Estimated by a model fitted to DFT

Formula	Space group	System	Theory	Result
monoclinic ZrO2	-	Be_Zr-Sc_Zr pair	estimated HSE06	binding energy (positive if they attract) (Be_Zr(-2) + Sc_Zr(-1) → Be_Zr–Sc_Zr(-3)) -0.19 eV
monoclinic HfO2	-	single Y atom replacing Hf paired with substitutional As on the O site at nearest-neighbour distance	estimated HSE06	neutral-state association energy 2.42 eV
rutile GeO2	-	Li_Ge-Be_i complex	ML-estimated HSE06	association energy for Li_Ge(-3) + Be_i(+2) → Li_Ge–Be_i(-1) 3.78 eV
α-Al2O3	-	extra Cu atom between lattice sites and W occupying one Al site side by side	ML-predicted HSE06	defect-pair binding energy for W_Al(+2) + Cu_i(+1) → W_Al–Cu_i(+3) -0.38 eV
cubic diamond (C)	-	As_C-N_i complex	ML-HSE06	binding energy (positive if they attract) (Fermi level at mid-gap) 0.86 eV
rock-salt MgO	-	extra Be atom between lattice sites paired with substitutional I on the O site at nearest-neighbour distance	ML-estimated HSE06	binding energy (positive if they attract) (I_O(+1) + Be_i(+2) → I_O–Be_i(+3)) -0.57 eV
zinc-blende GaSb	-	substitutional Br on the Sb site and Fe occupying one Ga site on neighbouring sites	surrogate HSE06	binding energy (positive if they attract) (Br_Sb(+1) + Fe_Ga(-1) → Br_Sb–Fe_Ga(0)) 0.62 eV
beta-Si3N4	P63/m	single O atom replacing N adjacent to one Mn atom in place of a host Si atom	ML-estimated HSE06	binding energy at E_F = mid-gap 2.02 eV
β-Ga2O3	-	O monovacancy paired with As substituting for O at nearest-neighbour distance	estimated HSE06	binding energy for E_F pinned at the conduction band's bottom 0.65 eV
wurtzite ZnO	-	nearest-neighbor pair of a Zn_O substitution and hafnium in place of one zinc atom	ML-estimated HSE06	binding energy in the neutral charge state 0.68 eV
crystalline InGaZnO4, with Ga and Zn ordered in rows	-	W on the Zn site beside substitutional Ga on the Zn sublattice	ML-estimated HSE06	Fermi-level-dependent binding energy at the conduction band's bottom -0.21 eV
wurtzite GaN	P63mc	As occupying one N site and Y occupying one Ga site on neighbouring sites	estimated HSE06	binding energy of the complex formed via As_N(+1) + Y_Ga(0) + 3 h⁺ → As_N–Y_Ga(+4) 0.01 eV
fluorite CeO2	-	La_Ce-W_Ce complex	surrogate HSE06	pair binding energy at total charge +2 0.44 eV
bulk 2H-MoS2	-	Be substituting for Mo with H at an interstitial site as its nearest neighbour	surrogate HSE06	fixed-charge binding energy (q = 0) 1.27 eV
cubic Y2O3	Ia-3	extra, interstitial N atom beside substitutional N on the O sublattice	ML-estimated HSE06	fixed-charge binding energy (q = +4) 0.78 eV
bixbyite In2O3	-	Ge substituting for In in the first coordination shell of an extra Na atom between lattice sites	ML-estimated HSE06	binding energy when E_F lies at the conduction band's bottom -0.17 eV
cubic GaAs	-	S_As-K_i complex	ML-predicted HSE06	fixed-charge binding energy for S_As(+1) + K_i(+1) + 2 e⁻ → S_As–K_i(0) 0.06 eV
Si2N2O	Cmc21	nearest-neighbour configuration of the C_Si substitutional defect and Nb on the Si sublattice	ML-estimated HSE06	energy lowering upon pairing, C_Si(-1) + Nb_Si(-1) → C_Si–Nb_Si(-2) 0.83 eV
zinc-blende ZnS	-	Ag on Zn's site next to Re on Zn's site	ML-HSE06	binding energy with the Fermi level at mid-gap 0.56 eV
In0.5Ga0.5As, with In and Ga in alternate (001) planes (the real alloy is mostly random)	-	Si_Ga-Li_i pair	ML-predicted HSE06	binding energy in the neutral charge state -0.37 eV
silicon	-	Mn_i defect in the first coordination shell of Ge substituting for Si	estimated HSE06	binding energy (positive if they attract) (Ge_Si(0) + Mn_i(+2) → Ge_Si–Mn_i(+2)) -0.01 eV
rutile SnO2	P42/mnm	In substituting for Sn paired with Ca substituting for Sn at nearest-neighbour distance	estimated HSE06	binding energy (positive if they attract) (Fermi level at the conduction band's bottom) -0.85 eV
CaF2	Fm-3m	Al replacing a Ca atom paired with Sb in place of one Ca atom	ML-HSE06	binding energy (positive if they attract) (between neutral defects) 2.9 eV
3C-SiC	-	complex of B replacing a C atom and Re in place of one C atom	ML-HSE06	binding energy (positive if they attract) (B_C(-1) + Re_C(+2) → B_C–Re_C(+1)) 1.25 eV